Predictions of a model fitted to DFT for possibly hypothetical materials (not simulated directly).

When La3Y2Al35Ag25 (Imm2) is calculated with ML-DFT-r2SCAN, the plasma frequency is 3.47 eV.

When the (100) surface of Sr4Nb3O10(PO4) (P1) (from the bulk band edges) is calculated with ML-DFT-r2SCAN, the ionization energy is 6.29 eV.

We ran ML-r2SCAN+rVV10 on glassy Al0.41Si0.39B0.2OxNy (N/(N+O) = 0.32) (remark: a learned potential made the glass) and found that its formation energy is -2.31 eV/atom.

We ran ML-DFT-r2SCAN on K3Ce2USb6 (C2/m) and found that its mean electron effective mass is 21.9 m_e.